Surrogate-model predictions

| compound | symmetry | system | functional | remark | result |
|---|---|---|---|---|---|
| 2H-WS2 | P63/mmc | Re on W's site next to a vacancy of W | estimated DFT-HSE06 | shallow levels aren't counted | triple acceptor level (−2/−3) below Ec 0.01 eV |
| wurtzite GaN | - | scandium atom occupying a gallium lattice site paired with an interstitial chlorine atom | ML-predicted DFT-HSE06 | - | complex binding energy (Sc_Ga^0 + Cl_i^-1 ⇌ (Sc_Ga-Cl_i)^-1, positive = bound) 0.66 eV |